Sc3SbPb4Se6O [#10] by ML-r²SCAN+rVV10 -> plasma frequency 1.57 eV
Ti2BiS [#160] by ML-DFT (r2SCAN) -> plasma frequency 3.89 eV
Zr2Mo3Ge4 [#14] by ML-DFT (r2SCAN) -> plasma frequency 2.84 eV
Hf6NiPd [Pm-3] by ML-DFT (r2SCAN) -> plasma frequency 2.96 eV
Al4Zn3Cu6Au [#46] by ML-DFT (r2SCAN) -> plasma frequency 6.13 eV
Rh3Cu8In [#156] by ML-DFT (r2SCAN) -> plasma frequency 3.83 eV
Sr2TiIr2 [#15] by ML-DFT (r2SCAN) -> plasma frequency 2.40 eV
MgGeP [#166] by ML-DFT (r2SCAN) -> plasma frequency 0.76 eV
STiV4 [#71] by ML-DFT (r2SCAN) -> plasma frequency 3.32 eV
Mg12Pd5Au5 [#71] by ML-DFT (r2SCAN) -> plasma frequency 5.81 eV
Cd3Sc2HfAs6 [C2/m] by ML-DFT (r2SCAN) -> plasma frequency 3.29 eV
Hf2TcIn [#123] by ML-r²SCAN, from the Fermi surface -> mean free-carrier plasma frequency ωpl 3.12 eV